Learned estimates of DFT results for materials that may not exist (not calculations).

When monoclinic SrHf2VF11 in #12 is calculated with ML-r2SCAN+U shifted to the HSE06 gap, the photon energy hν at the 10 per micron onset of direct absorption is 4.09 eV.

When orthorhombic SrNiO2 in #63 is calculated with ML-r2SCAN+U shifted to the HSE06 gap, the photon energy hν at the 10 per micron onset of direct absorption is 3.83 eV.

When Sc2WO6 in P312 is calculated with ML-r2SCAN+U shifted to the HSE06 gap, the photon energy hν at the 10 per micron onset of direct absorption is 4.88 eV.

When Cs2RhF8 in C2/m is calculated with ML-r2SCAN shifted to the HSE06 gap, the photon energy hν at the 10 per micron onset of direct absorption is 3.36 eV.

When trigonal Zn2AlAsS2 in #156 is calculated with ML-r2SCAN+rVV10 shifted to the HSE06 gap, the photon energy hν at the 10 per micron onset of direct absorption is 4.04 eV.

We ran ML-r2SCAN+rVV10 shifted to the HSE06 gap on monoclinic Zn(BF4)2 in #12 and found that its photon energy hν at the 10 per micron onset of direct absorption is 10.18 eV.

We ran ML-r2SCAN shifted to the HSE06 gap on monoclinic AgRhO2 in #11 and found that its photon energy hν at the 10 per micron onset of direct absorption is 2.86 eV.

We ran ML-r2SCAN+U shifted to the HSE06 gap on triclinic TiFe3SbCO9 in #2 and found that its photon energy hν at the 10 per micron onset of direct absorption is 2.76 eV.